Q: What does ML-r2SCAN+rVV10 give for Se14H18N2OS [P-1]?
A: The effective mass of electrons is 1.32 mₑ.

Task: estimate the ML-r²SCAN result for Sr6BAs2N3 [P1].
Answer: effective mass of electrons 0.42 mₑ